Learned estimates of DFT results (not calculations)

With ML-r2SCAN, we obtain for AgPO4 in C2/c a bandgap pressure coefficient α_P of 43 meV/GPa.
With ML-r2SCAN+U, we obtain for Cr1 O6 Sb1 Ti1 in P42nm, #102 (temperature: 300 K) a thermal diffusivity due to phonons of 7.7 mm²/s.